Machine-learning estimates, not calculations

Within ML-r2SCAN+rVV10, P3_221 SiO2 (01-11) with an I4/mcm Nb5Ge3 (110) overlayer (remark: this method failed a lab check: work of separation) is found to have a work of separation of 2.52 J/m².
Within ML-r2SCAN+rVV10, Fm-3m Al (100) with a P6_3/mmc Pt2B (0001) overlayer is found to have a work of separation of 3.51 J/m².
Within ML-r2SCAN+rVV10, Pmmn RuB2(110) on I4/mmm TiAl3(112) is found to have a work of separation of 3.69 J/m².
Within ML-r2SCAN+rVV10, the Cu (001)/Sc2Si2O7 (110) interface (remark: this method failed a lab check: a work of adhesion's change between two substrates) is found to have a work of separation of 0.81 J/m².
P-6m2 ZrTe(10-10) on Pnma Cd2GeAs4(001) was studied in ML-r2SCAN+rVV10 (remark: this method failed a lab check: work of separation), where its work of separation equals 0.42 J/m².
I222 Ag2BaSnS4(100) on I-42d AgInSe2(101) was studied in ML-r2SCAN+rVV10, where its work of separation equals 0.58 J/m².
Within ML-r2SCAN+rVV10, Pm-3m MgAu(110) on R-3m Bi(0001) is found to have a work of separation of 0.78 J/m².
Within ML-r2SCAN+rVV10, I4/m Nb4N5(100) on Pm-3m LaPb3(100) is found to have a work of separation of 1.8 J/m².
P6_3/mmc Ta4AlC3 (0001) with a Pm-3m NbIr3 (111) overlayer was studied in ML-r2SCAN+rVV10, where its work of separation equals 5.67 J/m².
Fm-3m AgBr (111) with a P6_3/mmc Ti2AlC (0001) overlayer was studied in ML-r2SCAN+rVV10 (remark: this method failed a lab check: work of separation), where its work of separation equals 2.74 J/m².
Within ML-r2SCAN+rVV10, C2/m BaBiO3 (111) with a P6_3/mmc MoTe2 (0001) overlayer is found to have a work of separation of 0.33 J/m².
Cmcm Al2TiO5 (010) with a R-3m Bi4Se3 (0001) overlayer was studied in ML-r2SCAN+rVV10 (remark: this method failed a lab check: work of separation), where its work of separation equals 0.43 J/m².
Within ML-r2SCAN+rVV10, I4/mmm SrGa4 (101) with a Fdd2 Y3Ge5 (010) overlayer is found to have a work of separation of 1.48 J/m².
Pnma CuSbS2 (001) with a Fm-3m LaSe (100) overlayer was studied in ML-r2SCAN+rVV10 (remark: this method failed a lab check: work of separation), where its work of separation equals 1.64 J/m².
Within ML-r2SCAN+rVV10, Pm-3m RuAl (111) with an I4/mmm Y2BiO2 (101) overlayer is found to have a work of separation of 2.44 J/m².
Within ML-r2SCAN+rVV10, Fm-3m ThP(100) on Cmcm V2B3(111) is found to have a work of separation of 2.27 J/m².